Machine-learning estimates for possibly hypothetical materials (not calculations)

crystal; space group; theory; result
Cu2Bi3; R-3c; ML-r²SCAN+rVV10; longitudinal sound velocity vL 2.91 km s⁻¹
LaNiPdSi2; I-4m2; ML-r2SCAN; cohesive energy (E_coh) 5.24 eV/atom
MgNiB8O14; Amm2; ML-r²SCAN+U; maximum sphere-projected spin moment 1.75 Bohr magnetons
Zr12Zn3Si; P4/mmm; ML-r2SCAN; hyperbolic bandwidth 0.000 eV